{"formula": "tetragonal CaMnSiS4", "sg": "#82", "xc": "ML-r2SCAN meta-GGA", "Tr(κ_L)/3 of the isotopically pure material at 300 K (BTE, r2SCAN functional) [W/(m K)]": 1.17}
{"formula": "amorphous ZrO2 with a ZrIn metal gate", "xc": "ML-r2SCAN meta-GGA", "remark": "a learned potential made the glass", "unrelaxed interfacial separation energy per unit area [J m-2]": 2.15}
{"formula": "a-Si-Mg-Al-O (cation ratio Si:Mg:Al = 52:38:10)", "xc": "ML-r2SCAN meta-GGA", "remark": "a learned potential made the glass", "formation energy [eV atom⁻¹]": -2.94}
{"formula": "ML WSSe (Se side down) supported on Pd (111)", "xc": "ML-r²SCAN+rVV10", "unrelaxed separation energy per unit area [J m-2]": 1.16}
{"formula": "orthorhombic Ti2VGa(001)", "sg": "#63", "xc": "ML-r2SCAN meta-GGA", "γ_surf [J m-2]": 2.10}
{"formula": "monoclinic Na3TlCl6", "sg": "#14", "xc": "ML-r2SCAN meta-GGA", "ε(0)": 9.3}
{"formula": "bilayer Nb2AgSe4", "xc": "ML-r²SCAN+rVV10", "remark": "this method failed a lab check", "work of adhesion [J m-2]": 0.413}
{"formula": "tetragonal Mg3TiNi4", "sg": "#123", "xc": "ML-r2SCAN meta-GGA", "shear modulus of elasticity [GPa]": 54}
{"formula": "ML SnS2 supported on W (100)", "xc": "ML-r²SCAN+rVV10", "unrelaxed separation energy per unit area [J m-2]": 7.99}
{"formula": "tetragonal SrMgW2O8", "sg": "#82", "xc": "ML-HSE06 hybrid DFT", "predicted E_gap [eV]": 5.78}
{"formula": "orthorhombic YPdRuO5(101)", "sg": "#62", "case": "from the bulk band edges", "xc": "ML-r2SCAN meta-GGA", "ionization potential (IP) [eV]": 5.50}
{"formula": "orthorhombic GeTe", "sg": "#62", "case": "Te vacancy diffusion, ion charge: -2, path: the easiest", "xc": "ML-HSE06 on a learned potential's paths", "barrier height for migration [eV]": 0.51}